Estimated by a model fitted to DFT

At the surrogate r2SCAN+rVV10 level, cubic La(111)/cubic HfRu(100) shows a work of separation of 4.43 J/m².
At the surrogate r2SCAN+rVV10 level, tetragonal NbAs(103)/monoclinic ZrSe₃(001) (remark: this method failed a lab check: work of separation) shows a work of separation of 0.58 J/m².
According to surrogate r2SCAN+rVV10, B3 AlSb(110)/rhombohedral KPrO₂(101̄4) has a work of separation of 0.57 J/m².
At the surrogate r2SCAN+rVV10 level, hexagonal NiSb(0001)/orthorhombic CuTe(001) shows a work of separation of 1.49 J/m².
At the surrogate r2SCAN+rVV10 level, face-centered cubic Rh(111)/cubic PrB₆(111) shows a work of separation of 3.39 J/m².
According to surrogate r2SCAN+rVV10, hexagonal Hf₅Ge₃(0001)/high-temperature hexagonal BaAl₂O₄(0001) (remark: this method failed a lab check: work of separation) has a work of separation of 1.87 J/m².
According to surrogate r2SCAN+rVV10, cubic BaO(100)/rhombohedral LaCuO₂(011̄2) has a work of separation of 0.87 J/m².
At the surrogate r2SCAN+rVV10 level, W5Si3-type V₅Si₃(100)/cubic ZrRu(100) shows a work of separation of 5.91 J/m².
According to surrogate r2SCAN+rVV10, trigonal ZrS₂(0001)/α-GaF₃(0001) has a work of separation of 0.12 J/m².
At the surrogate r2SCAN+rVV10 level, hexagonal Zr₃Al₃C₅(0001)/WC-type ZrTe(101̄1) shows a work of separation of 2.07 J/m².
At the surrogate r2SCAN+rVV10 level, D0a Cu₃Al(021)/orthorhombic InOF(100) (remark: this method failed a lab check: work of separation) shows a work of separation of 2.16 J/m².
At the surrogate r2SCAN+rVV10 level, hexagonal TiB₂(101̄1)/hexagonal Zr(101̄0) shows a work of separation of 4.26 J/m².
According to surrogate r2SCAN+rVV10, Mn5Si3-type Y₅Si₃(101̄0)/hexagonal Nb₂AlC(0001) has a work of separation of 3.82 J/m².
At the surrogate r2SCAN+rVV10 level, tetragonal ZrH₂(101)/tetragonal CuAlS₂(110) (remark: this method failed a lab check: work of separation) shows a work of separation of 1.13 J/m².
At the surrogate r2SCAN+rVV10 level, Fm-3m KBr(110) on P213 OsSi(110) shows a work of separation of 0.7 J/m².
At the surrogate r2SCAN+rVV10 level, rutile-type RuO₂(110)/stannite-type Cu₂CdSnTe₄(001) (remark: this method failed a lab check: work of separation) shows a work of separation of 0.78 J/m².
According to surrogate r2SCAN+rVV10, orthorhombic Ge₂ON₂(110)/monoclinic Y₂MoO₆(010) has a work of separation of 1.87 J/m².
According to surrogate r2SCAN+rVV10, hexagonal Si₃N₄(101̄0)/rhombohedral SnSb₂Te₄(0001) has a work of separation of 0.75 J/m².
According to surrogate r2SCAN+rVV10, cubic VH₂(111)/chalcopyrite AgAlTe₂(110) (remark: this method failed a lab check: work of separation) has a work of separation of 0.54 J/m².
According to surrogate r2SCAN+rVV10, cubic Ge(100)/cubic Cu₃TaSe₄(100) has a work of separation of 0.7 J/m².
At the surrogate r2SCAN+rVV10 level, cubic HoTl(100)/tetragonal KGa₃(112) (remark: this method failed a lab check: work of separation) shows a work of separation of 2.04 J/m².
At the surrogate r2SCAN+rVV10 level, R-3m BaSiF6(11-20) on Pmn21 Te2SO7(010) shows a work of separation of 0.19 J/m².
According to surrogate r2SCAN+rVV10, Pm-3m LuPd(100) on Fm-3m LaS(100) has a work of separation of 1.53 J/m².
According to surrogate r2SCAN+rVV10, P63/mmc Ru(10-11) on P4/mmm FePt(001) has a work of separation of 5.26 J/m².
At the surrogate r2SCAN+rVV10 level, cubic HfRu(111)/orthorhombic Pt₃Ge₂(101) shows a work of separation of 3.95 J/m².
According to surrogate r2SCAN+rVV10, hexagonal Ru₂B₃(101̄2)/cubic ScPd₃(100) has a work of separation of 4.06 J/m².
According to surrogate r2SCAN+rVV10, P21/c Ba2Bi2O5(10-1) on R-3m Ge4As2Te7(0001) has a work of separation of 0.33 J/m².
At the surrogate r2SCAN+rVV10 level, tetragonal W₂B(101)/bcc Cs(110) shows a work of separation of 0.96 J/m².
According to surrogate r2SCAN+rVV10, orthorhombic LaGaO₃(001)/cubic SrTiO₃(110) has a work of separation of 3.03 J/m².
At the surrogate r2SCAN+rVV10 level, Pm-3m LaSn3(110) on Fm-3m Cu(100) shows a work of separation of 2.01 J/m².
At the surrogate r2SCAN+rVV10 level, P63/mmc MnAs(10-10) on P63/mmc Ti(10-10) shows a work of separation of 3.34 J/m².
At the surrogate r2SCAN+rVV10 level, cubic Fe(110)/cubic KZnF₃(110) (remark: this method failed a lab check: work of separation) shows a work of separation of 1.07 J/m².